ML estimates

In0.125Al0.3125Ga0.5625N–InxGa1−xN (x = 0.125) heterointerface on a (0001) GaN substrate; ML-HSE06+SOC (remark: this method failed a lab check); hole barrier from the first layer into the second -0.22 eV